# Surrogate-model predictions for real and hypothetical materials

Compound & Method & Remark & Result \\
\hline
Sn$_{0.03125}$Ge$_{0.96875}$–Sn$_{0.03125}$Si$_{0.96875}$ heterointerface on GaAs(110) & ML-HSE06 + spin-orbit coupling & this method failed a lab check & electron barrier from the first layer into the second -0.35 eV \\
W(111)/ML BiOI & ML-r2SCAN+rVV10 with HSE06 band edges & this method failed a lab check & electron barrier -0.68 eV \\